A fitted model's guesses for materials that may not exist (not simulated directly)

With ML-r²SCAN, we obtain for monoclinic HfZrRh2Bi2 [Pm] (at 300 K) a median speed of heat-carrying phonons of 2.10 km s⁻¹.
With ML-r²SCAN, we obtain for monoclinic PuTiNbAgCl2O6 [P2/c] (at 300 K) a median speed of heat-carrying phonons of 2.03 km s⁻¹.
With ML-r2SCAN+U, we obtain for orthorhombic MgCoGaO4 [Imma] (at 300 K) a median speed of heat-carrying phonons of 4.42 km s⁻¹.
Calculations on rhombohedral TiMn2SiF12 [R-3] (at 300 K) with ML-r2SCAN+U yield a median speed of heat-carrying phonons of 2.66 km s⁻¹.